These calculated values have been blurred a little, so none is exact.

[approximate r2SCAN meta-GGA] The lowest energy found relative to the nearest pair (charge +2, 5.45 Å apart) for the Se$_{Si}$-Ge$_{Si}$ complex in c-Si is about 0.0 eV.
Based on approximate r2SCAN meta-GGA, the lowest energy found relative to the nearest pair (charge +1, 3.61 Å apart) for the v$_{O}$-Al$_{Sn}$ complex in tetragonal rutile SnO$_{2}$ is estimated at about 0.6 eV.
In approximate r2SCAN meta-GGA, the lowest energy found relative to the nearest pair (charge 0, 4.14 Å apart) associated with the Ta$_{W}$-Cl$_{Se}$ complex in 2H-WSe$_{2}$ is 0.33 eV.
Within approximate r2SCAN meta-GGA, the lowest energy found relative to the nearest pair (charge +2, 3.56 Å apart) for the Hf$_{Al}$-Cl$_{O}$ complex in corundum (Al$_{2}$O$_{3}$) comes to -0.2 eV.
The table lists the approximate r2SCAN meta-GGA lowest energy found relative to the nearest pair (charge -2, 4.13 Å apart) for the N$_{O}$-N$_{O}$ complex in tetragonal rutile SnO$_{2}$ as 0.1 eV.
Result for the Zr$_{Hf}$-C$_{O}$ complex in m-HfO$_{2}$, approximate r2SCAN meta-GGA level, lowest energy found relative to the nearest pair (charge -2, 4.92 Å apart): about 0.03 eV.
Q: What is the approximate r2SCAN meta-GGA lowest energy found relative to the nearest pair (charge +1, 4.37 Å apart) for Si on Al's site next to Y on Al's site in wurtzite AlN (P63mc)? A: 0.32 eV.
With exchange and correlation described by approximate r2SCAN meta-GGA, the lowest energy found relative to the nearest pair (charge 0, 4.75 Å apart) for F on O's site next to N on O's site in monoclinic ZrO2 (P21/c) is about 0.19 eV.
In this work, the lowest energy found relative to the nearest pair (charge +1, 5.67 Å apart) for the Be$_{Ga}$-As$_{Ga}$ complex in zinc-blende GaAs at the approximate r2SCAN meta-GGA level is 0.19 eV.
Note that the approximate r2SCAN meta-GGA lowest energy found relative to the nearest pair (charge 0, 3.92 Å apart) for the v$_{O}$-Mg$_{Hf}$ complex in monoclinic HfO$_{2}$ is about 1.2 eV.
In this work, the lowest energy found relative to the nearest pair (charge -1, 4.26 Å apart) for the Zn$_{Sn}$-F$_{O}$ complex in cassiterite (SnO$_{2}$) at the approximate r2SCAN meta-GGA level is about 0.79 eV.
